Within ML-DFT (r2SCAN), the (11-20) surface of CaBe3GeN4 [P3m1] is found to have a VBM depth below vacuum of 4.17 eV. A (010) slab of ScAl16N17 (scandium aluminum nitride) [Cmc21] was studied in ML-DFT (r2SCAN), where its VBM depth below vacuum equals 5.35 eV. Within ML-DFT (r2SCAN), a (100) slab of Na2Mo2O7 (sodium molybdenum oxide) [P-1] is found to have a VBM depth below vacuum of 7.16 eV. Within ML-DFT (r2SCAN), a (10-11) slab of Be4HfW2O12 (beryllium hafnium tungsten oxide) [R-3] is found to have a VBM depth below vacuum of 7.65 eV. Within ML-r2SCAN+rVV10, a (100) slab of HfO2 (hafnium oxide) [Fd-3m] is found to have a VBM depth below vacuum of 6.90 eV. A (010) slab of AlCd2Te2N [Cmc21] was studied in ML-DFT (r2SCAN), where its VBM depth below vacuum equals 5.43 eV. Within ML-r2SCAN+rVV10, a (001) slab of Cs2Se2S [P21] is found to have a VBM depth below vacuum of 3.55 eV. A (010) slab of AgScHfO4 (silver scandium hafnium oxide) [Pmc21] was studied in ML-DFT (r2SCAN), where its VBM depth below vacuum equals 6.22 eV. A (10-1) slab of Cu2WO5 (copper tungsten oxide) [C2/m] was studied in ML-DFT (r2SCAN), where its VBM depth below vacuum equals 6.64 eV. Within ML-DFT (r2SCAN), a (111) slab of bixbyite-type Zr2ON2 [Ibca] is found to have a VBM depth below vacuum of 5.28 eV. Within ML-DFT (r2SCAN), the (0001) surface of Lu2Zr3S9 [R-3m] is found to have a VBM depth below vacuum of 7.02 eV. Within ML-r2SCAN+rVV10, a (001) slab of TlCa2F7 (thallium calcium fluoride) [Immm] is found to have a VBM depth below vacuum of 8.92 eV. Within ML-DFT (r2SCAN), the (51-1) surface of W2SiO6 [Cm] is found to have a VBM depth below vacuum of 5.33 eV. A (11-20) slab of InSbSe3 [P61] was studied in ML-r2SCAN+rVV10, where its VBM depth below vacuum equals 5.65 eV. Within ML-DFT (r2SCAN), the (210) surface of In3AsO7 [P21/m] is found to have a VBM depth below vacuum of 6.95 eV. Within ML-r2SCAN+rVV10, the (010) surface of CsRbCuAs [Pmn21] is found to have a VBM depth below vacuum of 1.37 eV. A (14-50) slab of MgSrAsPO7 [R3] was studied in ML-DFT (r2SCAN), where its VBM depth below vacuum equals 6.80 eV. A (01-15) slab of PrNdW2N6 (praseodymium neodymium tungsten nitride) [R3] was studied in ML-DFT (r2SCAN) (remark: 4f levels left out), where its VBM depth below vacuum equals 5.06 eV. Within ML-DFT (r2SCAN), a (01-1) slab of Ga6SeO12 [P-1] is found to have a VBM depth below vacuum of 7.70 eV. A (001) slab of SrSnSe2 (strontium tin selenide) [P4/nmm] was studied in ML-r2SCAN+rVV10, where its VBM depth below vacuum equals 4.44 eV. A (22-3) slab of Ba3Cs6Sb3P7 [C2/m] was studied in ML-DFT (r2SCAN), where its VBM depth below vacuum equals 2.50 eV. A (11-1) slab of Ga9Sb7Te3 [Cm] was studied in ML-r2SCAN+rVV10, where its VBM depth below vacuum equals 4.93 eV. Within ML-r2SCAN+U, a (0001) slab of ZnFeO3 (zinc iron oxide) [R-3] is found to have a VBM depth below vacuum of 6.07 eV. Within ML-r2SCAN+rVV10, a (11-20) slab of LiOHF [R3m] is found to have a VBM depth below vacuum of 6.59 eV.